Machine-learning estimates, not calculations

Pnma NiSi(111) on I-4 BPO4(100) was studied in ML-predicted r²SCAN+rVV10 (remark: this method failed a lab check: work of separation), where its work of separation per unit area equals 0.6 J/m^2. Within ML-predicted r²SCAN+rVV10, SmRh(100) [Pm3̄m] on nickel fluoride (100) [P4₂/mnm] (remark: this method failed a lab check: work of separation) is found to have a work of separation per unit area of 1.7 J/m^2. Within ML-predicted r²SCAN+rVV10, the lead(111)/lithium oxide (110) (antifluorite structure) interface (remark: this method failed a lab check: a work of adhesion's change between two substrates) is found to have an interface separation energy of 0.5 J/m^2. tantalum(100) [Im3̄m] on lithium niobate (112̄0) [R3c] was studied in ML-predicted r²SCAN+rVV10 (remark: this method failed a lab check: work of separation), where its work of separation per unit area equals 2.6 J/m^2. Within ML-predicted r²SCAN+rVV10, the rhenium(0001)/boron oxide (011̄1) (trigonal boria structure) interface (remark: this method failed a lab check: a work of adhesion's change between two substrates) is found to have an interface separation energy of 0.6 J/m^2. lithium telluride (110) [Fm3̄m] on Ba₂ZnAs₂(010) [Ibam] was studied in ML-predicted r²SCAN+rVV10, where its work of separation per unit area equals 0.5 J/m^2. Within ML-predicted r²SCAN+rVV10, thorium mononitride (110) [Fm3̄m] on dihafnium silicide (211) [I4/mcm] is found to have a work of separation per unit area of 2.6 J/m^2. P4/mmm PdHg(101) on P4/nmm CuMnAs(001) was studied in ML-predicted r²SCAN+rVV10, where its work of separation per unit area equals 2.6 J/m^2.